# Predictions of a model fitted to DFT for known or invented materials (not simulated directly)

With ML-r2SCAN+rVV10, we obtain for B-terminated VB₂(0001) with a Rh(111) overlayer a spacing of 1.87 Å.

Calculations on K2GdGaSi4O12 [C2/c] with ML-DFT (r2SCAN) yield a distance to the next conduction band of its spin of 0.31 eV.

With ML-DFT (r2SCAN), we obtain for Pd₂VSn [P4/mmm] a reflectance (dip in reflectance) of 49.5 %.

With ML-DFT (r2SCAN), we obtain for ZrNbIn3O6 [I212121] an elastic constant (C33) of 95 GPa.

Calculations on MnAg(SbF₄)₂ [P-3m1] with ML-r2SCAN+U yield an electron mass (in the ab plane) of 0.79 m_e.

Calculations on TiCuP₂ [P4/nmm] with ML-DFT (r2SCAN) yield a reflectance (dip in reflectance) of 47.5 %.

With ML-r2SCAN+rVV10, we obtain for C₁₄H₁₉BrO₅ [P1] a Poisson ratio of 0.304.

Calculations on the WN(10-12)/hexagonal NbN(10-10) interface with ML-r2SCAN+rVV10 yield a shortest distance across of 1.97 Å.

With ML-r2SCAN shifted to the HSE06 gap, we obtain for KWO2F3 [Imma] a refractive index at 589 nm of 1.68.

With ML-r2SCAN+rVV10 with HSE06 band edges, we obtain for the CaH₂(001)/AlGaAs₂(001) [zincblende (100)] heterojunction a conduction offset (film less substrate) of 0.48 eV.

Calculations on IrPd₇Pt₄ [P-3m1] with ML-DFT (r2SCAN) yield a permittivity at 633 nm (ε2) of 20.1.

With ML-DFT (r2SCAN), we obtain for Mg₂ZrIr₃ [P-3m1] a magnon bandwidth of 334 meV.

With ML-DFT (r2SCAN), we obtain for Ti2Pt2Sn [P4/mbm] an elastic constant (C11) of 247 GPa.

Calculations on VCrRh₄ [P2/m] with ML-DFT (r2SCAN) yield a wavelength (dip in reflectance) of 475 nm.

With ML-r2SCAN+rVV10, we obtain for the TaC(100)/V₃Sb(100) interface a contact potential of 0.08 eV.

Calculations on Ca3La2Al2P4 [P-62m] with ML-DFT (r2SCAN) yield a hydrostatic bulk modulus of 61 GPa.

Calculations on Ti₃Au₄Ga [P4/mmm] with ML-DFT (r2SCAN) yield an interband ε2 (0.5 eV) of 64.

Calculations on Ba₅Ga₄ [C2/m] with ML-DFT (r2SCAN) yield a resistivity times mean free path along best axis of 32.6 ×10⁻¹⁶ Ω m².

With ML-r2SCAN+rVV10, we obtain for the SnSe(100) (Pnma)/Ag₂ZnSiS₄(010) interface a shortest distance across of 2.79 Å.

With ML-DFT (r2SCAN), we obtain for Cs₃₀RbFeSi₁₂Te₁₁ [Cc] a Curie Weiss temperature of -34 K.

With ML-DFT (r2SCAN), we obtain for MgCu₃NiWAu₇ [P3m1] an interband ε2 (3 eV) of 10.4.

With ML-DFT (r2SCAN), we obtain for Co21In2B6 [Fm-3m] (remark: probably metallic, and in good metals electrons carry most of the heat) a minimum lattice thermal conductivity of 1.43 W/(m K).

Calculations on YScZrGeB3N [P-6m2] with ML-DFT (PBEsol) yield a volume of 12.5 Å³/atom.

With ML-hybrid DFT (HSE06), we obtain for a (4 0 -1)-oriented surface of GdMoO₄I [C2/m] (from the bulk band edges) an electron affinity of 4.78 eV.